AlAs1−xSbx (x = 0.1875)/InxAl1−xP (x = 0.3125), coherently strained to (001)-oriented InP by ML-HSE06 + spin-orbit coupling (remark: this method failed a lab check) -> valence-band edge of AlAs0.8125Sb0.1875 above that of In0.3125Al0.6875P 0.36 eV
InxGa1−xAs (x = 0.6875)/InAs1−xPx (x = 0.5625), coherently strained to (001)-oriented InAs0.375P0.625 by ML-HSE06 + spin-orbit coupling (remark: this method failed a lab check) -> valence-band edge of In0.6875Ga0.3125As above that of InAs0.4375P0.5625 0.22 eV
In0.625Ga0.375As0.6875P0.3125/InxAl1−xAs (x = 0.5625), coherently strained to (001)-oriented InP by ML-HSE06 + spin-orbit coupling (remark: this method failed a lab check) -> valence-band edge of In0.625Ga0.375As0.6875P0.3125 above that of In0.5625Al0.4375As 0.12 eV
GaP/Zn0.875Mg0.125S0.125Se0.875, coherently strained to (110)-oriented InP by ML-HSE06 + spin-orbit coupling (remark: this method failed a lab check) -> valence-band edge of GaP above that of Zn0.875Mg0.125S0.125Se0.875 0.77 eV
Al0.125Ga0.875As0.5625Sb0.4375/AlAs1−xSbx (x = 0.625), coherently strained to (001)-oriented InP by ML-HSE06 + spin-orbit coupling (remark: this method failed a lab check) -> valence-band edge of Al0.125Ga0.875As0.5625Sb0.4375 above that of AlAs0.375Sb0.625 0.22 eV
AlAs1−xPx (x = 0.625)/InxAl1−xAs (x = 0.9375), coherently strained to (001)-oriented InP by ML-HSE06 + spin-orbit coupling (remark: this method failed a lab check) -> valence-band edge of AlAs0.375P0.625 above that of In0.9375Al0.0625As -0.60 eV
GaP/GaAs1−xPx (x = 0.625), coherently strained to (110)-oriented AlP by ML-HSE06 + spin-orbit coupling (remark: this method failed a lab check) -> valence-band edge of GaP above that of GaAs0.375P0.625 -0.28 eV
InP/In0.25Al0.75As0.3125Sb0.6875 on InAs(001) by ML-HSE06 + spin-orbit coupling (remark: this method failed a lab check) -> valence-band edge of InP above that of In0.25Al0.75As0.3125Sb0.6875 -0.45 eV
Al0.0625Ga0.9375Sb/In0.6875Al0.3125P on In0.25Ga0.75As(001) by ML-HSE06 + spin-orbit coupling (remark: this method failed a lab check) -> valence-band edge of Al0.0625Ga0.9375Sb above that of In0.6875Al0.3125P 1.57 eV
InP/AlxGa1−xP (x = 0.75), coherently strained to (001)-oriented AlAs0.5P0.5 by ML-HSE06 + spin-orbit coupling (remark: this method failed a lab check) -> valence-band edge of InP above that of Al0.75Ga0.25P 0.59 eV
In0.9375Ga0.0625As0.9375Sb0.0625/InxAl1−xSb (x = 0.0625), coherently strained to (001)-oriented GaSb by ML-HSE06 + spin-orbit coupling (remark: this method failed a lab check) -> valence-band edge of In0.9375Ga0.0625As0.9375Sb0.0625 above that of In0.0625Al0.9375Sb -0.18 eV
In0.1875Al0.125Ga0.6875As/InxAl1−xP (x = 0.6875), coherently strained to (001)-oriented GaP by ML-HSE06 + spin-orbit coupling (remark: this method failed a lab check) -> valence-band edge of In0.1875Al0.125Ga0.6875As above that of In0.6875Al0.3125P 0.60 eV